Source of all values: a machine-learned model estimating the named method's output, not calculations or measurements. Some random noise has been added.

Method: ML-predicted r2SCAN meta-GGA; property: relaxed adhesion energy (work per area to split the interface, minimized over which surface keeps the impurity); structure: the interface between Ag(001) and PdCoO2(01-12) containing 3.5e14 atoms/cm² of hydrogen (remark: not checked against measurements); value: 1.0 J/m2.
If ML-predicted HSE06 hybrid DFT is used for the Nb_B-La_B complex in BN (#216), the resulting association energy (energy released on pairing) for neutral defects is about 0.6 eV.
Note that the ML-predicted HSE06 hybrid DFT binding energy (positive if they attract) (between neutral defects) for interstitial C next to interstitial Li in zinc-blende ZnSe (F-43m) is 2.0 eV.
[ML-predicted HSE06 hybrid DFT] The association energy for neutral defects (isolated defects minus complex) for a defect pair of a Co-for-Ge substitution and a Se-for-Si substitution (Co_Ge–Se_Si) in zinc-blende Si0.5Ge0.5 (alloy in an ordered configuration) is 2.4 eV.
The value we adopt for the ML-predicted HSE06 hybrid DFT defect-pair binding energy of magnesium substituting for W adjacent to tellurium at a site normally held by S in 1L WS2 (remark: all defects neutral) is 0.8 eV.
In the case of the O(N)–C(N) center in c-boron nitride, the E_bind (isolated defects minus complex) for neutral pair from neutral constituents from ML-predicted HSE06 hybrid DFT is about 3.8 eV.
For the Pd(001)-on-VB(101) interface carrying a sheet density of 1.3e15 boron atoms per cm² (remark: this method has passed no lab check, and failed one on pairs that react), we find the ML-predicted r²SCAN+rVV10 film-substrate work of separation (including relaxation, with the impurity remaining on the surface where it is more stable) to be 3.8 J/m2.
In the ML-predicted HSE06 hybrid DFT description of Re on Mo's site next to interstitial Cl in 2H-MoS2 (P63/mmc), the binding energy (positive if they attract) (between neutral defects) is 0.6 eV.
Here the segregation energy (final minus initial energy as the dopant leaves the semiconductor interior for the best interface site) for the hafnium interstitial at the interface that Ge(100) forms with V3Si (A15) (remark: an idealized interface) is given by ML-predicted r2SCAN meta-GGA as -3.6 eV.
In ML-predicted HSE06 hybrid DFT, the association energy (neutral pair from neutral constituents, > 0 is attractive) associated with Co on N's site next to interstitial Ti in Si2N2O (Cmc21) is 3.8 eV.
Evaluating the Eb (neutral pair from neutral constituents, positive means attraction) for the S-Na pair (S(Se)–Na(i)) in 2H-tungsten diselenide with ML-predicted HSE06 hybrid DFT gives 0.50 eV.
Within the ML-predicted r²SCAN+rVV10 approximation, the work of separation (relaxed, with the impurity staying on whichever surface gives the lower energy) for Rh(111) deposited over chlorine at a dose of 9.7e14 cm^-2 on Li2CO3(001) (remark: this method failed a lab check: a work of adhesion's change between two substrates) takes the value 0.48 J/m2.
Using ML-predicted HSE06 hybrid DFT, we find that the complex binding energy (sum of the two neutral formation energies minus that of the neutral pair) for 1L MoS2 with niobium occupying one Mo site sitting right next to arsenic on the S sublattice is 0.05 eV.
We consider a substitutional aluminum atom at the interface between TiAl2 and Si(111) (remark: an idealized interface), for which the ML-predicted r2SCAN meta-GGA segregation energy per dopant atom is -1.65 eV.
With the ML-predicted HSE06 hybrid DFT functional, the total association energy (energy released when the vacancy and all dopants come together, all species neutral) for a cluster of one Sb and two In substituted next to a vacancy in Ge works out to 3.37 eV.
